Approximate values from a learned model (not first-principles results).

Al₀.₄₃₇₅Ga₀.₅₆₂₅As₀.₃₁₂₅P₀.₆₈₇₅/Al₀.₄₃₇₅Ga₀.₅₆₂₅As₀.₇₅Sb₀.₂₅ heterojunction, coherently strained to (110)-oriented AlAs₀.₁₈₇₅P₀.₈₁₂₅
functional: ML-HSE06 with spin–orbit coupling
remark: this method failed a lab check
conduction band lineup (Al₀.₄₃₇₅Ga₀.₅₆₂₅As₀.₇₅Sb₀.₂₅ measured from Al₀.₄₃₇₅Ga₀.₅₆₂₅As₀.₃₁₂₅P₀.₆₈₇₅): -0.2 eV

orthorhombic Mg₁₅ZnS₁₆ (space group No. 35)
functional: ML-DFT (PBEsol)
formation energy per atom: -1.4 eV per atom

amorphous Si67Y14Ta12Hf7 oxynitride with 5% N
functional: ML-r2SCAN meta-GGA
remark: a learned potential made the glass
formation energy: -2.9 eV per atom

1L-GaSe in contact with Ca₂N
functional: ML-r²SCAN+rVV10
unrelaxed separation energy per unit area: 1.5 J/m^2

RuGa/AlN(0001)
functional: ML-r2SCAN meta-GGA
interfacial energy γ: 2.2 J/m^2

lead aluminum oxide glass (Pb₀.₈₇Al₀.₁₃O₁.₀₆₅)
functional: ML-r²SCAN+rVV10
remark: a learned potential made the glass
formation energy: -1.5 eV per atom

HfGe₂/InGaP₂(001)
functional: ML-r2SCAN meta-GGA
interfacial energy γ: -0.1 J/m^2

trigonal PbRhPuO₆ (space group No. 163)
functional: ML-r²SCAN+U and HSE06
optical dielectric constant: 7.3

cubic Sc₁₂TiGa₃Ge₅C₆ (space group No. 225), neutral germanium vacancy defect, Ge-rich
functional: ML-r2SCAN meta-GGA
formation energy E_f: 1.9 eV

β-Al₀.₂₅In₀.₂₅Ga₁.₅O₃/β-Ga₀.₇₅Al₁.₂₅O₃ heterojunction, coherently strained to (2̄01)-oriented β-Al₀.₅Sc₁.₅O₃
functional: an ML model of a dielectric-dependent hybrid with spin–orbit coupling
remark: this method failed a lab check
conduction band lineup (β-Al₁.₂₅Ga₀.₇₅O₃ measured from β-Al₀.₂₅In₀.₂₅Ga₁.₅O₃): 1.1 eV

tetragonal Be₂SiSe₄ (space group No. 82), beryllium interstitial
functional: ML-HSE06 hybrid DFT
remark: further charges may be stable
(0/1+) defect level above the top of the valence band: 2.0 eV

monoclinic Sr₃Al₂As₄ (101) (space group No. 15)
functional: ML-r2SCAN meta-GGA
IP: 4.0 eV

triclinic TlRe₃Se₄Cl₂ (space group No. 2)
functional: ML-r²SCAN+rVV10
hole effective mass m_p*: 2.4 mₑ

Ti3Pd5 on Si(111), with segregated Ag
functional: ML-r²SCAN with HSE06 band edges
remark: this method failed a lab check
Schottky barrier height for electrons: 0.5 eV

AuTcSe2 (space group R-3m)
functional: ML-r2SCAN meta-GGA
remark: without LO-TO splitting
top zone-centre optical mode: 321 cm^-1

orthorhombic Si₃O₃N₂ (space group No. 36)
functional: ML-r2SCAN meta-GGA
shear elastic modulus: 85 GPa

silicon scandium tantalum oxide glass (Si₀.₈Sc₀.₁₄Ta₀.₀₆O₁.₉₆)
functional: an ML model of a learned potential
density: 2.6 g/cm^3

trigonal Zr₄Sb₂Te₃As₃ (space group No. 164), antimony–zirconium anti-site defect pair, charge: 0
functional: ML-r2SCAN meta-GGA
close anti-site pair energy: 2.3 eV

Ba2TaSbN (space group P4/mmm)
functional: ML-HSE06 hybrid DFT
estimated energy gap: 0.0 eV

cubic Sm₂TmPuGa₂Pd₂ (space group No. 225)
functional: ML-r2SCAN meta-GGA
resistivity ρ at 300 K: 95 μΩ·cm

tetragonal ZnMgSe₂ (space group No. 122), magnesium interstitial, in the growth that favours it most
functional: ML-r²SCAN with HSE06 band edges
remark: further charges may be stable
defect formation energy E^f for a mid-gap Fermi level: 1.4 eV

tin in gold at 600 K
functional: ML-r2SCAN meta-GGA
free energy of grain boundary segregation: -0.3 eV

tetragonal SrCu₂HP (space group No. 107)
functional: ML-r2SCAN meta-GGA
plasma energy: 3.0 eV

beta-Ca, single germanium impurity atom
functional: ML-r2SCAN meta-GGA
ΔH_sol (elemental solute reference): -0.9 eV